A fitted model's guesses for materials that may not exist

Crystal	Space group	Case	Method	Remark	Result
tetragonal Ti2Pd5Ag4Pb	P4/mmm, no. 123	-	ML-r2SCAN meta-GGA	-	bulk modulus B0 128 GPa
Ir (001)/Si-ended W5Si3-structured Mo5Si3 (110)	-	-	ML-r²SCAN+rVV10	this method failed a lab check	work of separation 5.0 J/m²
triclinic MgCrRu4Pt	P1, no. 1	-	ML-r2SCAN meta-GGA	-	intrinsic resistivity at 300 K 44 μΩ·cm
Ti2VO6	C2/m	interstitial O	ML-r²SCAN with HSE06 band edges	further charges may be stable	ε(+/0) − Ev 1.1 eV